# Properties predicted by machine learning for known or invented materials (not first-principles results)

formula & symmetry & case & functional & remark & result \\
\hline
amorphous Co$_{0.53}$Ni$_{0.35}$Hf$_{0.12}$ & - & - & ML-r²SCAN & a learned potential made the glass & gravimetric density 10.21 g/cc \\
BiMg2Se3F & Pc & - & ML-r²SCAN & - & ΔH$_{f}$ -1.54 eV atom⁻¹ \\
Zr$_{3}$AlC$_{2}$ (zirconium aluminum carbide) & P6$_{3}$/mmc & - & ML-r²SCAN & - & r2SCAN plasma frequency 3.49 eV \\
Zr$_{3}$GeO$_{8}$ & I-42m & - & ML-r²SCAN & - & predicted E$_{gap}$ 4.65 eV \\
MoO$_{2}$F$_{2}$ (molybdenum dioxydifluoride) & P2$_{1}$/c & - & ML-r2SCAN and r2SCAN+rVV10 & - & high-frequency dielectric constant 3.31 \\
Ba2HfReN5 & I4/mmm & - & ML-DD-RSH-CAM with spin-orbit coupling & - & predicted E$_{gap}$ 1.78 eV \\
P-3m1 SnS2(0001) on I41/a BaMoO4(101) & - & - & ML-r2SCAN+rVV10 & this method failed a lab check & work per unit area to separate the interface into two free surfaces 0.23 J m⁻² \\
Y$_{4}$Zn$_{9}$Te$_{3}$As$_{12}$ & C2 & calculated at 300 K & ML-r²SCAN & - & monoisotopic lattice thermal conductivity 1.79 W/(m K) \\
amorphous Al44Si32Zr24 oxynitride with 18% N & - & - & ML-r2SCAN+rVV10 & a learned potential made the glass & Young modulus 133 GPa \\
Sr$_{2}$Zn$_{2}$O$_{2}$SeS & P3m1 & $\mathrm{P_{S}}$ center, in the growth limit that most favours this defect & ML-r2SCAN with HSE06 band edges & further charges may be stable & midgap formation energy 0.72 eV \\
ScRbTeS & R-3m & - & ML-r2SCAN and r2SCAN+rVV10 & - & static relative permittivity 14.4 \\
Sr4CoSbO8 & Cmmm & - & ML-r2SCAN+U & - & ΔH$_{f}$ -2.58 eV atom⁻¹ \\
Na$_{3}$(ClO$_{4}$)(O$_{2}$) & P-42m & - & ML-r²SCAN & without LO-TO splitting & maximum zone-center phonon frequency (no LO-TO splitting) 1072 cm⁻¹ \\
YZn12 on Si(110), with segregated Pt & - & - & ML-r²SCAN & - & specific interface energy γ$_{i}$ 0.32 J m⁻² \\
B$_{14}$H$_{20}$Sr$_{2}$NaO$_{2}$P & Cc & single Sr ↔ O site swap, charge: 0 & ML-r2SCAN+rVV10 & - & antisite pair formation energy (nearby sites) 6.89 eV \\
KNbO3/PbZr0.25Ge0.75O3 on PbSnO3(001) & - & - & an ML model of a dielectric-dependent hybrid + SOC & this method failed a lab check & valence band offset ΔE$_{v}$ (positive if lower in PbZr$_{0.25}$Ge$_{0.75}$O$_{3}$) -0.47 eV \\
BaO (baria) & P6$_{3}$mc & - & ML-r2SCANh & - & high-frequency dielectric constant 3.40 \\
MoNb/amorphous HfO$_{2}$ interface & - & - & ML-r²SCAN & a learned potential made the glass & rigid work of separation 2.83 J m⁻² \\
interface between CoIn$_{2}$ and 4H-SiC(0001) & - & - & ML-r2SCAN with HSE06 band edges & this method failed a lab check & n-type Schottky barrier height 1.21 eV \\
Ca$_{3}$Ta$_{2}$O$_{8}$ (calcium tantalum oxide) & I4$_{1}$/a & - & ML-r²SCAN & - & m$_{h}$ 8.2 m_0 \\
Cl in Ta at 400 K & - & - & ML-r²SCAN & - & segregation free energy at grain boundaries (ΔF$_{seg}$) -1.91 eV \\
Mg4TeS3 & P21/m & - & ML-r2SCAN+rVV10 & - & bulk elastic modulus 57 GPa \\
Fm-3m Cu(111) on R-3m RbErS2(10-14), fit 3 & - & - & ML-r2SCAN+rVV10 & this method failed a lab check & work per unit area to separate the interface into two free surfaces 0.90 J m⁻² \\
Cs$_{6}$Si$_{9}$As$_{15}$P & Cmm2 & - & ML-r²SCAN & - & high-frequency dielectric constant ε$_{∞}$ (r2SCAN) 6.96 \\